- BaCuTeF in P4/nmm, (101) surface: ML-r2SCAN ionization energy 3.29 eV
- monoclinic Rb<sub>3</sub>InP<sub>2</sub>Te<sub>2</sub>Se<sub>4</sub> in C2/m, (10-1) surface: ML-r2SCAN ionization energy 4.62 eV
- Rb2CuSbSe4 in I-4, (103) surface: ML-r2SCAN ionization energy 4.46 eV
- hexagonal KCr<sub>3</sub>Te<sub>3</sub> in P6<sub>3</sub>/m, (10-10) surface: ML-r2SCAN ionization energy 3.56 eV
- orthorhombic BaHfTe<sub>3</sub> in Pnma, (101) surface: ML-r2SCAN ionization energy 4.80 eV
- monoclinic Ag<sub>2</sub>InFeO<sub>4</sub> in P2/m, (001) surface: ML-r2SCAN ionization energy 4.52 eV
- orthorhombic DyAlO<sub>3</sub> in Pnma, (121) surface: ML-r2SCAN (remark: 4f levels left out) ionization energy 6.71 eV
- monoclinic CaBi<sub>2</sub>Nb<sub>2</sub>O<sub>9</sub> in P2<sub>1</sub>/c, (001) surface: ML-r2SCAN ionization energy 6.38 eV
- cubic In<sub>2</sub>Sr<sub>2</sub>(SO<sub>4</sub>)<sub>3</sub> in P2<sub>1</sub>3, (100) surface: ML-r2SCAN ionization energy 6.10 eV
- orthorhombic Mg<sub>2</sub>Al<sub>4</sub>Si<sub>5</sub>O<sub>18</sub> in Cccm, (130) surface: ML-r2SCAN ionization energy 6.70 eV
- BaTh5O11 in P21/c, (011) surface: ML-r2SCAN ionization energy 5.32 eV
- monoclinic Li<sub>2</sub>AsPH<sub>4</sub>Se<sub>4</sub> in C2/m, (11-3) surface: ML-r2SCAN ionization energy 5.56 eV
- orthorhombic Gd<sub>2</sub>S<sub>3</sub> in Pnma, (100) surface: ML-r2SCAN+rVV10 ionization energy 6.23 eV
- hexagonal Pb<sub>2</sub>I<sub>3</sub>Br in P6<sub>3</sub>mc, (21-30) surface: ML-r2SCAN+rVV10 ionization energy 6.38 eV
- Cd5TeS4 in I-4, (120) surface: ML-r2SCAN ionization energy 6.01 eV
- monoclinic HfSnO<sub>3</sub> in P2<sub>1</sub>/c, (001) surface: ML-r2SCAN+rVV10 ionization energy 5.44 eV